Estimates, from a fitted model

For each compound: ML-estimated band gap [eV]; ML-estimated static relative permittivity; ML-estimated Debye temperature [K]; ML-estimated coefficient of thermal conductivity [W/(m K)]; ML-estimated modulus of compression [GPa]
OI₂ is 1.4, 8.9, 130, 1.43, 15.8
Ca7F12Br2 is 8.4, 8.5, 400, 2.83, 70
CoAg2O2 is 1.0, 15.3, 240, 13.9, 128
Cs₂Zn₃S₄ (cesium zinc sulfide) is 4.0, 9.5, 230, 1.09, 31.2
I4₁/amd LuI₂BiO₈ is 3.3, 21.0, 250, 1.02, 69
HgBPSe is 1.8, 14.4, 240, 2.97, 69
Zn0.34S0.55In0.66P0.45 is 1.9, 11.0, 280, 5.4, 61
Bi₁.₆Mn₀.₄SO₁₀Te₂ is 3.1, 16.8, 260, 1.11, 42.5